formula; space group; functional; remark; highest optical phonon frequency at Γ [cm⁻¹]
NaW3O8; Pmma; ML-r2SCAN; without LO-TO splitting; 845
Li15YHf9N18; No. 12; ML-r2SCAN; without LO-TO splitting; 743
K2LiGaAs2; P21/m; ML-r2SCAN; without LO-TO splitting; 339
Zn2(SeO3)F2; No. 62; ML-r²SCAN+U; without LO-TO splitting; 819
Zr6TaO12; No. 87; ML-r2SCAN; without LO-TO splitting; 701
InSnSO6; No. 19; ML-r²SCAN+rVV10; without LO-TO splitting; 1091
Fe2TiS4; P-3m1; ML-r2SCAN; without LO-TO splitting; 364
H15C24BrN12Cl2; No. 3; ML-r2SCAN; without LO-TO splitting; 3466